| crystal | symmetry | functional | plasma frequency [eV] |
|---|---|---|---|
| ScPtGaAl | Cmc21 | ML-r²SCAN | 4.1 |
| Mg3SnZn8 | No. 156 | ML-r²SCAN | 5.6 |
| CuRu4Y | No. 51 | ML-r²SCAN | 3.9 |
| Co3Pt2Sb4 | No. 12 | ML-r2SCAN+rVV10 | 3.2 |